compound	space group	functional	static permittivity
MoO$_3$	No. 173	ML-HSE06	14.8
LaCu$_3$O$_6$	No. 74	ML-r2SCAN	16.2
RbMn(CO$_3$)F	No. 188	ML-r2SCAN+U and HSE06	6.9
K$_2$CuPdC$_2$O$_6$	No. 2	ML-r2SCAN	6.18
Cs2Be2Si2O7	Pnn2	ML-r2SCAN	6.7
SrBi$_2$Se$_4$	No. 166	ML-r2SCAN+rVV10	35.2
In$_5$Ga$_9$N$_2$O$_{18}$	No. 33	ML-r2SCAN	11.6
Ga(SeO$_4$)F	No. 15	ML-r2SCAN	7.2